Q: What does ML-HSE give for AuAsTe4 (No. 12)?
A: The estimated band gap is 0.00 eV.

Q: What does ML-HSE give for IrPdNiSb2 (P4/nmm)?
A: The estimated band gap is 0.00 eV.

Q: What does ML-HSE give for CuClF (Pmmn)?
A: The estimated band gap is 3.35 eV.

Q: What does ML-HSE give for Zn2HgMgSe4 (No. 121)?
A: The estimated band gap is 1.97 eV.

Task: estimate the ML-HSE result for BaMgNiF6 (P-31c).
Answer: estimated band gap 6.67 eV

Q: What does ML-G0W0 with spin-orbit coupling give for LaTm2O2F5 (R-3m) (remark: 4f levels left out)?
A: The estimated band gap is 8.56 eV.

Task: estimate the ML-G0W0 with spin-orbit coupling result for BiAs7(PO4)8 (Cm).
Answer: estimated band gap 6.47 eV

Task: estimate the ML-HSE result for TaNaRb2S4 (No. 70).
Answer: estimated band gap 3.70 eV

Q: What does ML-HSE give for TlNa2AsS4 (No. 31)?
A: The estimated band gap is 2.54 eV.

Task: estimate the ML-HSE06+D3 result for W17SnSe36 (No. 187).
Answer: estimated band gap 0.06 eV

Task: estimate the ML-HSE result for Y2O5Hf (No. 7).
Answer: estimated band gap 5.61 eV

Q: What does ML-HSE give for CuSn(BO3)2 (R-3)?
A: The estimated band gap is 3.74 eV.

Q: What does ML-HSE give for Zr3K4Se14 (No. 12)?
A: The estimated band gap is 1.81 eV.

Q: What does ML-GW (G0W0 from HSE06) give for Sn2In6SrS13 (No. 166)?
A: The estimated band gap is 0.57 eV.

Task: estimate the ML-HSE result for Er2GdO3 (P-3m1) (remark: 4f levels left out).
Answer: estimated band gap 0.00 eV

Q: What does ML-HSE give for ZnK2PH (No. 11)?
A: The estimated band gap is 2.70 eV.

Q: What does ML-DD-r2SCANH with spin-orbit coupling give for Sr3Si2O7 (No. 139)?
A: The estimated band gap is 6.91 eV.

Task: estimate the ML-HSE result for Pa4Na3RbO12 (No. 204).
Answer: estimated band gap 4.88 eV

Q: What does ML-HSE give for AcK3SbPS8 (No. 14)?
A: The estimated band gap is 3.07 eV.

Q: What does ML-DD-RSH-CAM with spin-orbit coupling give for Te15SeO48 (R-3)?
A: The estimated band gap is 3.82 eV.

Task: estimate the ML-HSE result for C18H14N2O4Zn (No. 2).
Answer: estimated band gap 3.78 eV

Task: estimate the ML-HSE result for Sr4Bi2SeS7Cl6 (No. 5).
Answer: estimated band gap 2.73 eV

Task: estimate the ML-DD-r2SCANH with spin-orbit coupling result for GaMg2CuS4 (No. 82).
Answer: estimated band gap 3.58 eV

Task: estimate the ML-HSE result for C3H4EuN4O3 (No. 14).
Answer: estimated band gap 2.34 eV